{"formula": "MgNb/a-Al2O3 interface", "xc": "ML-DFT-r2SCAN", "remark": "a learned potential made the glass", "unrelaxed W_sep [J/m^2]": 1.64}
{"formula": "Re3Ta/a-Al2O3 interface", "xc": "ML-DFT-r2SCAN", "remark": "a learned potential made the glass", "unrelaxed W_sep [J/m^2]": 2.71}
{"formula": "crystalline WZr/a-ZrO2 interface", "xc": "ML-DFT-r2SCAN", "remark": "a learned potential made the glass", "unrelaxed W_sep [J/m^2]": 4.07}
{"formula": "YFe/a-Al2O3 interface", "xc": "ML-DFT-r2SCAN", "remark": "a learned potential made the glass", "unrelaxed W_sep [J/m^2]": 2.95}
{"formula": "CuSi/a-ZrO2 interface, with 4.5 O/nm² at the interface", "xc": "ML-DFT-r2SCAN", "remark": "a learned potential made the glass", "unrelaxed W_sep [J/m^2]": 3.15}
{"formula": "crystalline FeN on amorphous ZrO2", "xc": "ML-DFT-r2SCAN", "remark": "a learned potential made the glass", "unrelaxed W_sep [J/m^2]": 1.96}
{"formula": "Ta3In/a-SiO2 interface", "xc": "ML-DFT-r2SCAN", "remark": "a learned potential made the glass", "unrelaxed W_sep [J/m^2]": 0.70}
{"formula": "crystalline Hf3TaN4/a-Al2O3 interface, with 4.5 O/nm² at the interface", "xc": "ML-DFT-r2SCAN", "remark": "a learned potential made the glass", "unrelaxed W_sep [J/m^2]": 4.70}
{"formula": "AlNb on amorphous ZrO2", "xc": "ML-DFT-r2SCAN", "remark": "a learned potential made the glass", "unrelaxed W_sep [J/m^2]": 2.30}
{"formula": "crystalline Hf3Al on amorphous Al2O3 with 7 O/nm² between them", "xc": "ML-DFT-r2SCAN", "remark": "a learned potential made the glass", "unrelaxed W_sep [J/m^2]": 2.47}
{"formula": "Tl3V on amorphous HfSiO4 with 2 O/nm² between them", "xc": "ML-DFT-r2SCAN", "remark": "a learned potential made the glass", "unrelaxed W_sep [J/m^2]": 0.86}
{"formula": "CaLa/a-Al2O3 interface", "xc": "ML-DFT-r2SCAN", "remark": "a learned potential made the glass", "unrelaxed W_sep [J/m^2]": 2.99}